Estimated by a model fitted to DFT

{"compound": "rutile TiO2", "system": "P on Ti's site next to P on Ti's site", "method": "surrogate HSE06", "binding energy in the neutral charge state [eV]": 0.47}
{"compound": "rock-salt MgO", "system": "1NN complex of an interstitial H atom with Be occupying one Mg site", "method": "ML-estimated HSE06", "binding energy of the neutral pair [eV]": 1.43}
{"compound": "tetragonal SrTiO3", "system": "H_i defect and a single In atom replacing Sr side by side", "method": "estimated HSE06", "binding energy evaluated at the conduction band's bottom [eV]": 0.09}
{"compound": "beta-Ga2O3", "system": "1NN complex of the Cr_i defect with a single O interstitial", "method": "ML-HSE06", "defect-pair binding energy for Cr_i(+2) + O_i(+1) → Cr_i–O_i(+3) [eV]": 0.19}